Q: What does ML-DFT (r2SCAN) give for monoclinic Ba2C5N8 (space group Cc) (at 300 K)?
A: The median lifetime of heat-carrying phonons is 6.9 ps.

Task: estimate the ML-r²SCAN+rVV10 result for La2Mg3Bi4Se12 (space group Fd-3m) (at 300 K).
Answer: median lifetime of heat-carrying phonons 18.5 ps

Q: What does ML-DFT (r2SCAN) give for rhombohedral CaHfF6 (space group R-3) (at 300 K)?
A: The median lifetime of heat-carrying phonons is 1.45 ps.

Q: What does ML-r²SCAN+rVV10 give for orthorhombic Mg7Al4Te12Se (space group Cmce) (at 300 K)?
A: The median lifetime of heat-carrying phonons is 41.4 ps.

Task: estimate the ML-r²SCAN+U result for Ni3(PO4)2 (space group Cmce) (at 300 K).
Answer: median lifetime of heat-carrying phonons 13.5 ps

Q: What does ML-r²SCAN+U give for monoclinic Ni3Se4O10F2 (space group C2/m) (at 300 K)?
A: The median lifetime of heat-carrying phonons is 6.9 ps.

Task: estimate the ML-DFT (r2SCAN) result for monoclinic Ba2Cu(PO4)2 (space group C2/m) (at 300 K).
Answer: median lifetime of heat-carrying phonons 8.9 ps

Q: What does ML-r²SCAN+rVV10 give for trigonal ordered CaTe0.5S0.5 (space group P3m1) (at 300 K)?
A: The median lifetime of heat-carrying phonons is 8.4 ps.

Task: estimate the ML-r²SCAN+U result for monoclinic CaFe8Ni3O16 (space group C2/c) (at 300 K).
Answer: median lifetime of heat-carrying phonons 18.4 ps

Task: estimate the ML-r²SCAN+U result for orthorhombic BaEr2CoO5 (space group Pnma) (at 300 K).
Answer: median lifetime of heat-carrying phonons 11.6 ps

Q: What does ML-DFT (r2SCAN) give for rhombohedral BaZn7P12 (space group R-3) (at 300 K)?
A: The median lifetime of heat-carrying phonons is 18.0 ps.

Q: What does ML-DFT (r2SCAN) give for TlNO3 (space group P31) (at 300 K)?
A: The median lifetime of heat-carrying phonons is 3.00 ps.

Q: What does ML-DFT (r2SCAN) give for Nd7BiO12 (space group I212121) (at 300 K)?
A: The median lifetime of heat-carrying phonons is 18.9 ps.

Task: estimate the ML-r²SCAN+rVV10 result for Ba3Tl2CuAgTe3Se13 (space group I-4) (at 300 K).
Answer: median lifetime of heat-carrying phonons 5.2 ps

Q: What does ML-DFT (r2SCAN) give for orthorhombic NaLa8Ag7Se16 (space group P212121) (at 300 K)?
A: The median lifetime of heat-carrying phonons is 8.5 ps.

Q: What does ML-DFT (r2SCAN) give for monoclinic Nd2Te3O12 (space group C2/c) (at 300 K)?
A: The median lifetime of heat-carrying phonons is 13.2 ps.

Q: What does ML-r²SCAN+rVV10 give for monoclinic CdZn2S3 (space group Cc) (at 300 K)?
A: The median lifetime of heat-carrying phonons is 85 ps.

Q: What does ML-r²SCAN+rVV10 give for monoclinic LaAlSe3 (space group Pm) (at 300 K)?
A: The median lifetime of heat-carrying phonons is 6.6 ps.

Q: What does ML-r²SCAN+rVV10 give for tetragonal FrNa2NbSe4 (space group I-42m) (at 300 K)?
A: The median lifetime of heat-carrying phonons is 4.9 ps.

Q: What does ML-r²SCAN+rVV10 give for rhombohedral SnP2Se6 (space group R3) (at 300 K)?
A: The median lifetime of heat-carrying phonons is 21.2 ps.

Task: estimate the ML-r²SCAN+U result for LiNi(SeO4)F (space group P-1) (at 300 K).
Answer: median lifetime of heat-carrying phonons 5.9 ps

Task: estimate the ML-DFT (r2SCAN) result for orthorhombic Ba9As2Se6 (space group Cmcm) (at 300 K).
Answer: median lifetime of heat-carrying phonons 9.1 ps

Task: estimate the ML-r²SCAN+rVV10 result for TlBiPo2 (space group R-3m) (at 300 K).
Answer: median lifetime of heat-carrying phonons 7.5 ps

Task: estimate the ML-r²SCAN+U result for monoclinic CuTa3O8 (space group C2/m) (at 300 K).
Answer: median lifetime of heat-carrying phonons 4.9 ps

Q: What does ML-DFT (r2SCAN) give for tetragonal YTaO4 (space group I-4) (at 300 K)?
A: The median lifetime of heat-carrying phonons is 3.84 ps.

Task: estimate the ML-r²SCAN+rVV10 result for monoclinic SrPbSe2 (space group P21/c) (at 300 K).
Answer: median lifetime of heat-carrying phonons 10.5 ps

Q: What does ML-DFT (r2SCAN) give for SnSi7 (space group P-43m) (at 300 K)?
A: The median lifetime of heat-carrying phonons is 76 ps.

Q: What does ML-r²SCAN+U give for rhombohedral Mg2PtVO6 (space group R3) (at 300 K)?
A: The median lifetime of heat-carrying phonons is 15.6 ps.

Q: What does ML-r²SCAN+rVV10 give for orthorhombic YInTe3 (space group Cmc21) (at 300 K)?
A: The median lifetime of heat-carrying phonons is 28.9 ps.

Task: estimate the ML-DFT (r2SCAN) result for orthorhombic ordered Cs0.5Rb0.5SnP (space group Pnma) (at 300 K).
Answer: median lifetime of heat-carrying phonons 9.9 ps

Q: What does ML-DFT (r2SCAN) give for rhombohedral HgZrF6 (space group R-3) (at 300 K)?
A: The median lifetime of heat-carrying phonons is 1.90 ps.

Q: What does ML-r²SCAN+rVV10 give for FeHSe2 (space group Pca21) (at 300 K)?
A: The median lifetime of heat-carrying phonons is 12.8 ps.